Output of a DFT surrogate for possibly hypothetical materials (not simulated directly)

1. Pr2CoTiO6 in P2/m, chlorine at the oxygen position: ML-HSE (remark: further charges may be stable; 4f levels left out) (+1/0) thermodynamic transition level above the valence band edge 3.04 eV
2. calcium tellurate in I41/a, interstitial oxygen: ML-HSE (remark: further charges may be stable) (+1/0) thermodynamic transition level above the valence band edge 1.75 eV
3. Mg2HfS4 in C2/m, nitrogen at the sulfur position: ML-HSE (remark: further charges may be stable) (+1/0) thermodynamic transition level above the valence band edge 0.20 eV
4. zinc tin antimonide in I-42d, iron at the zinc position: ML-HSE (remark: further charges may be stable) (+1/0) thermodynamic transition level above the valence band edge 0.01 eV
5. MgHf2O5 in Cmcm, Cr on Mg's site: ML-r2SCAN with HSE06 band edges (remark: further charges may be stable) (+1/0) thermodynamic transition level above the valence band edge 4.26 eV
6. NaScS2 in R-3m, Te on S's site: ML-r2SCAN+rVV10 with HSE06 band edges (remark: further charges may be stable) (+1/0) thermodynamic transition level above the valence band edge 0.23 eV
7. Cu4SnP10 in R3m, Se on P's site: ML-DD-RSH-CAM (remark: further charges may be stable) (+1/0) thermodynamic transition level above the valence band edge 1.00 eV
8. Mo2SeS3 in P3m1, hydrogen in an interstitial position: ML-r2SCAN+rVV10 with HSE06 band edges (remark: further charges may be stable) (+1/0) thermodynamic transition level above the valence band edge 1.01 eV
9. zinc germanium phosphide in I222, phosphorus antisite on the zinc site: ML-HSE (remark: further charges may be stable) (+1/0) thermodynamic transition level above the valence band edge 1.15 eV
10. zinc pyrophosphate in C2, phosphorus antisite on the zinc site: ML-HSE (remark: further charges may be stable) (+1/0) thermodynamic transition level above the valence band edge 4.70 eV
11. In16Te3S21 in I-4, F on S's site: ML-DD-RSH-CAM (remark: further charges may be stable) (+1/0) thermodynamic transition level above the valence band edge 2.19 eV
12. Cs2NaErCl6 in Fm-3m, calcium at the cesium position: ML-HSE (remark: further charges may be stable; 4f levels left out) (+1/0) thermodynamic transition level above the valence band edge 5.52 eV
13. BaCa2As2 in P-3m1, lanthanum at the barium position: ML-r2SCAN+rVV10 with HSE06 band edges (remark: further charges may be stable) (+1/0) thermodynamic transition level above the valence band edge 2.03 eV
14. Ba2VN3 in C2/c, vacancy on the nitrogen sublattice: ML-r2SCAN with HSE06 band edges (remark: further charges may be stable) (+1/0) thermodynamic transition level above the valence band edge 2.19 eV
15. SnGeO4 in I41md, antimony at the germanium position: ML-DD-RSH-CAM (remark: further charges may be stable) (+1/0) thermodynamic transition level above the valence band edge 4.31 eV
16. SrP2 in P21/c, Cl on P's site: ML-r2SCAN with HSE06 band edges (remark: further charges may be stable) (+1/0) thermodynamic transition level above the valence band edge 0.34 eV